Learned estimates of DFT results for possibly hypothetical materials (not simulated directly):

Compound	Space group	System	Functional	Remark	Result
sodium aluminum silicide (Na$_{4}$Al$_{4}$Si$_{19}$)	I-43m	(100) surface	ML-DFT-r2SCAN	-	specific surface energy 1.04 J/m²
Ca2ZrWO6	P21/c	-	ML-r²SCAN+U+rVV10, with HSE06's ε∞	-	total (electronic + ionic) dielectric constant 22.4
Ag$_{2}$ZnSiSe$_{4}$	Pc	-	an ML model of an optimally tuned hybrid with spin-orbit coupling	-	estimated energy band gap 2.48 eV
bilayer LuAgP2Se6	-	-	ML-r²SCAN+rVV10	this method failed a lab check	ideal work of separation 0.256 J/m²
BaSrCaP2	Pmmn	-	ML-r²SCAN and r²SCAN+rVV10	-	electronic dielectric constant 6.82
intermetallic HoBe$_{13}$(110)	Fm-3c	-	ML-r²SCAN+rVV10	-	work function Φ 4.36 eV
cerium uranium protactinium telluride (CeUPaTe$_{4}$)	C2/m	-	ML-DFT-HSE06	-	estimated energy band gap 0.00 eV
YAl$_{3}$(BO$_{3}$)$_{4}$	R32	F on the O site (F$_{O}$)	ML-r²SCAN with HSE06 band edges	further charges may be stable	(0/-) defect level above the top of the valence band 5.93 eV
interface of CdSeTe (Te content 37.5%) with MgSTe (Te content 75%), (001) orientation, at the in-plane lattice constant of Al$_{0.1875}$Ga$_{0.8125}$Sb	-	-	ML-HSE06 + spin-orbit coupling	this method failed a lab check	E$_{v}$(first layer) - E$_{v}$(second layer) 0.35 eV
CsPb$_{26}$Se$_{26}$F(001)	I4mm	-	ML-DFT-r2SCAN	-	specific surface energy 0.17 J/m²
intermetallic Sc$_{7}$In$_{16}$Bi	P6/mmm	-	ML-DFT-r2SCAN	-	estimated energy band gap 0.00 eV
SrPd$_{2}$ (100) (Fd-3m) on a lithium fluoride (100) (Fm-3m) substrate	-	-	ML-r²SCAN+rVV10	this method failed a lab check	work of separation W$_{sep}$ 0.46 J/m²
BeAlBON$_{2}$	R3m	H interstitial (H$_{i}$)	ML-r²SCAN with HSE06 band edges	further charges may be stable	(0/-) defect level above the top of the valence band 3.67 eV
boron phosphide (111)A (F-43m)/lanthanum hafnate (110) (Fd-3m) heterojunction	-	-	ML-r²SCAN+rVV10 with HSE06 band edges	-	E$_{v}$(film) - E$_{v}$(substrate) 2.97 eV
strontium calcium tin nitride (SrCa$_{2}$SnN)	P4/mmm	(110) surface	an ML model of the study of adsorption in HSE06+D4 (starting from r²SCAN+rVV10's structures)	-	ΔE$_{ads}$(CO) at the HSE06-D4 level -1.68 eV
GaInLaO$_{x}$ glass (Ga:In:La = 43:39:18)	-	-	ML-r²SCAN+rVV10	a learned potential made the glass	energy of formation from the elements -2.24 eV atom⁻¹